Q: What does ML-r2SCAN+rVV10 with HSE06 band edges give for a hexagonal Al5C3N (0001)/cubic xenon (100) stack?
A: The valence offset (film less substrate) is 3.38 eV.